melt-quenched amorphous GeAsTeSe (atomic ratio Ge:As:Te:Se = 26:36:26:12) by ML-r2SCAN with HSE06's shift (remark: a learned potential made the glass; this method failed a lab check) → predicted Tauc gap 0.7 eV
melt-quenched amorphous Si$_{16.1}$P$_{9.6}$B$_{7.2}$O$_{67.1}$ by ML-r2SCAN with HSE06's shift (remark: a learned potential made the glass; this method failed a lab check) → predicted Tauc gap 7.8 eV
melt-quenched amorphous LaAsTeSe (atomic ratio La:As:Te:Se = 5:11:22:62) by ML-r2SCAN with HSE06's shift (remark: a learned potential made the glass; this method failed a lab check) → predicted Tauc gap 1.0 eV
melt-quenched amorphous Al$_{21.6}$Sc$_{18.4}$O$_{60}$ by ML-r2SCAN with HSE06's shift (remark: a learned potential made the glass; this method failed a lab check) → predicted Tauc gap 5.8 eV
melt-quenched amorphous Zr$_{20.7}$Bi$_{10.9}$Te$_{3.5}$O$_{64.9}$ by ML-r2SCAN with HSE06's shift (remark: a learned potential made the glass; this method failed a lab check) → predicted Tauc gap 3.8 eV
amorphous Hf57Zr30Al13 oxide by ML-r2SCAN with HSE06's shift (remark: a learned potential made the glass; this method failed a lab check) → predicted Tauc gap 5.3 eV
amorphous Co58Al42 oxide by ML-r2SCAN with HSE06's shift (remark: a learned potential made the glass; this method failed a lab check) → predicted Tauc gap 4.0 eV
amorphous Sb30Ge13In40Se17 by ML-r2SCAN with HSE06's shift (remark: a learned potential made the glass; this method failed a lab check) → predicted Tauc gap 0.3 eV
melt-quenched amorphous Si–Ca–Ba–O–N (23.6 at.% Si, 12.9 at.% Ca, 8 at.% Ba, 29.9 at.% O and 25.5 at.% N) by ML-r2SCAN with HSE06's shift (remark: a learned potential made the glass; this method failed a lab check) → predicted Tauc gap 4.2 eV
melt-quenched amorphous Al$_{22.6}$Si$_{8.7}$Mg$_{6.7}$B$_{1.6}$O$_{60.4}$ by ML-r2SCAN with HSE06's shift (remark: a learned potential made the glass; this method failed a lab check) → predicted Tauc gap 5.7 eV
melt-quenched amorphous TaGeS (atomic ratio Ta:Ge:S = 11:30:59) by ML-r2SCAN with HSE06's shift (remark: a learned potential made the glass; this method failed a lab check) → predicted Tauc gap 1.6 eV
melt-quenched amorphous Zr–La–O–N (32.9 at.% Zr, 3.7 at.% La, 47.6 at.% O and 15.9 at.% N) by ML-r2SCAN with HSE06's shift (remark: a learned potential made the glass; this method failed a lab check) → predicted Tauc gap 3.5 eV
amorphous Zn60W21Ge15In4 oxide by ML-r2SCAN with HSE06's shift (remark: a learned potential made the glass; this method failed a lab check) → predicted Tauc gap 3.9 eV
amorphous Si85Mg15 oxynitride with 25% N by ML-r2SCAN with HSE06's shift (remark: a learned potential made the glass; this method failed a lab check) → predicted Tauc gap 5.7 eV
melt-quenched amorphous Si–La–O–N (30.3 at.% Si, 5.8 at.% La, 53 at.% O and 10.9 at.% N) by ML-r2SCAN with HSE06's shift (remark: a learned potential made the glass; this method failed a lab check) → predicted Tauc gap 5.6 eV
melt-quenched amorphous Zr$_{14.4}$Hf$_{6.7}$La$_{6.3}$Nb$_6$O$_{66.6}$ by ML-r2SCAN with HSE06's shift (remark: a learned potential made the glass; this method failed a lab check) → predicted Tauc gap 4.6 eV
melt-quenched amorphous Sn$_{17.4}$Ga$_{13.1}$Si$_5$O$_{64.5}$ by ML-r2SCAN with HSE06's shift (remark: a learned potential made the glass; this method failed a lab check) → predicted Tauc gap 2.8 eV
amorphous Sn43S57 by ML-r2SCAN with HSE06's shift (remark: a learned potential made the glass; this method failed a lab check) → predicted Tauc gap 1.3 eV
melt-quenched amorphous ZrGeTeS (atomic ratio Zr:Ge:Te:S = 3:2:10:85) by ML-r2SCAN with HSE06's shift (remark: a learned potential made the glass; this method failed a lab check) → predicted Tauc gap 1.7 eV
melt-quenched amorphous B$_{13.8}$Ta$_{12.1}$Ti$_{7.7}$O$_{66.4}$ by ML-r2SCAN with HSE06's shift (remark: a learned potential made the glass; this method failed a lab check) → predicted Tauc gap 4.5 eV
amorphous Al71Si22Ti7 oxide by ML-r2SCAN with HSE06's shift (remark: a learned potential made the glass; this method failed a lab check) → predicted Tauc gap 4.4 eV
melt-quenched amorphous Sr$_{20.1}$Si$_{10.9}$Al$_{10.9}$O$_{58.2}$ by ML-r2SCAN with HSE06's shift (remark: a learned potential made the glass; this method failed a lab check) → predicted Tauc gap 5.5 eV
amorphous Sb50B15Se35 by ML-r2SCAN with HSE06's shift (remark: a learned potential made the glass; this method failed a lab check) → predicted Tauc gap 0.6 eV
melt-quenched amorphous GeTeSe (atomic ratio Ge:Te:Se = 26:37:37) by ML-r2SCAN with HSE06's shift (remark: a learned potential made the glass; this method failed a lab check) → predicted Tauc gap 0.9 eV
melt-quenched amorphous SiAsSbSe (atomic ratio Si:As:Sb:Se = 14:21:32:33) by ML-r2SCAN with HSE06's shift (remark: a learned potential made the glass; this method failed a lab check) → predicted Tauc gap 0.8 eV
amorphous Ti84Ag16 oxide by ML-r2SCAN with HSE06's shift (remark: a learned potential made the glass; this method failed a lab check) → predicted Tauc gap 3.7 eV
melt-quenched amorphous Zr$_{10.7}$Ta$_{10.7}$Hf$_{10.1}$O$_{68.5}$ by ML-r2SCAN with HSE06's shift (remark: a learned potential made the glass; this method failed a lab check) → predicted Tauc gap 4.9 eV
melt-quenched amorphous Ta$_{15.5}$Ti$_9$Zn$_{4.5}$Hf$_{3.2}$O$_{67.7}$ by ML-r2SCAN with HSE06's shift (remark: a learned potential made the glass; this method failed a lab check) → predicted Tauc gap 4.4 eV
amorphous La60Pb24Cu16 oxide by ML-r2SCAN with HSE06's shift (remark: a learned potential made the glass; this method failed a lab check) → predicted Tauc gap 3.0 eV
melt-quenched amorphous Sn$_{21.4}$La$_{10}$Y$_{4.3}$O$_{64.3}$ by ML-r2SCAN with HSE06's shift (remark: a learned potential made the glass; this method failed a lab check) → predicted Tauc gap 3.4 eV
melt-quenched amorphous BaPTe (atomic ratio Ba:P:Te = 17:20:63) by ML-r2SCAN with HSE06's shift (remark: a learned potential made the glass; this method failed a lab check) → predicted Tauc gap 0.9 eV
amorphous Al49Y26Si25 oxynitride with 35% N by ML-r2SCAN with HSE06's shift (remark: a learned potential made the glass; this method failed a lab check) → predicted Tauc gap 4.6 eV